Output of a DFT surrogate (not first-principles results)

Q: What does ML-r²SCAN+rVV10 give for Sb(0001) on LaPO4(001) (monazite structure) (remark: this method failed a lab check)?
A: The separation work is 0.30 J/m^2.

Q: What does ML-r²SCAN+rVV10 give for a film of AgMg(110) on MoN(10−10) (δ-MoN type) (remark: this method failed a lab check)?
A: The separation work is 1.82 J/m^2.

Task: estimate the ML-r²SCAN+rVV10 result for a film of CuAu(101) on PbWO4(101) (scheelite type) (remark: this method failed a lab check).
Answer: separation work 0.57 J/m^2

Q: What does ML-r²SCAN+rVV10 give for Nb(110) on La2SiO5(100) (X1 oxyorthosilicate structure) (remark: this method failed a lab check)?
A: The separation work is 1.38 J/m^2.

Task: estimate the ML-r²SCAN+rVV10 result for a film of Tl(0001) on Pt2Si(112) (ThH2 type) (remark: this method failed a lab check).
Answer: separation work 1.72 J/m^2

Task: estimate the ML-r²SCAN+rVV10 result for a film of CuAu(101) on Ti2N(101) (anti-rutile type) (remark: this method failed a lab check).
Answer: separation work 2.89 J/m^2

Q: What does ML-r²SCAN+rVV10 give for a film of Pd(111) on NaTaO3(010) (orthorhombic perovskite type) (remark: this method failed a lab check)?
A: The separation work is 0.74 J/m^2.

Q: What does ML-r²SCAN+rVV10 give for a film of Sn(100) on MoB(112) (α-MoB type) (remark: this method failed a lab check)?
A: The separation work is 2.02 J/m^2.

Q: What does ML-r²SCAN+rVV10 give for a film of Pd(001) on ZnWO4(010) (wolframite type) (remark: this method failed a lab check)?
A: The separation work is 1.01 J/m^2.

Task: estimate the ML-r²SCAN+rVV10 result for a film of Sr(001) on BP(110) (zinc blende type) (remark: this method failed a lab check).
Answer: separation work 1.71 J/m^2

Q: What does ML-r²SCAN+rVV10 give for Be(0001) on TiSi-ended Ti5Si3(0001) (Mn5Si3 structure) (remark: this method failed a lab check)?
A: The separation work is 2.93 J/m^2.

Q: What does ML-r²SCAN+rVV10 give for Sr(001) on B-ended VB2(0001) (aluminium diboride structure) (remark: this method failed a lab check)?
A: The separation work is 2.73 J/m^2.

Q: What does ML-r²SCAN+rVV10 give for a film of Hf(0001) on Al-ended Ta2AlC(0001) (211 MAX type) (remark: this method failed a lab check)?
A: The separation work is 3.88 J/m^2.

Q: What does ML-r²SCAN+rVV10 give for a film of Au(001) on CaMoO4(112) (scheelite type) (remark: this method failed a lab check)?
A: The separation work is 0.53 J/m^2.

Task: estimate the ML-r²SCAN+rVV10 result for a film of V(110) on CaWO4(001) (scheelite type) (remark: this method failed a lab check).
Answer: separation work 2.30 J/m^2

Task: estimate the ML-r²SCAN+rVV10 result for a film of Pt3Sn(111) on MgWO4(−111) (wolframite type) (remark: this method failed a lab check).
Answer: separation work 0.71 J/m^2

Task: estimate the ML-r²SCAN+rVV10 result for a film of Bi(0001) on Mg-ended KMgF3(001) (cubic perovskite type) (remark: this method failed a lab check).
Answer: separation work 0.23 J/m^2

Q: What does ML-r²SCAN+rVV10 give for a film of Hf(0001) on LiYF4(112) (scheelite type) (remark: this method failed a lab check)?
A: The separation work is 0.92 J/m^2.

Task: estimate the ML-r²SCAN+rVV10 result for a film of Re(0001) on RuO2(101) (rutile type) (remark: this method failed a lab check).
Answer: separation work 3.42 J/m^2

Q: What does ML-r²SCAN+rVV10 give for a film of CuAu(101) on RuSi(110) (caesium chloride type) (remark: this method failed a lab check)?
A: The separation work is 2.79 J/m^2.

Task: estimate the ML-r²SCAN+rVV10 result for a film of CuZn(110) on MgO(001) (rock salt type) (remark: this method failed a lab check).
Answer: separation work 0.61 J/m^2

Q: What does ML-r²SCAN+rVV10 give for a film of Pb(111) on TiN(001) (rock salt type) (remark: this method failed a lab check)?
A: The separation work is 0.90 J/m^2.

Task: estimate the ML-r²SCAN+rVV10 result for Ta(110) on MoN(10−10) (δ-MoN structure) (remark: this method failed a lab check).
Answer: separation work 4.42 J/m^2

Q: What does ML-r²SCAN+rVV10 give for a film of Fe(110) on Hf-ended SrHfO3(010) (orthorhombic perovskite type) (remark: this method failed a lab check)?
A: The separation work is 1.66 J/m^2.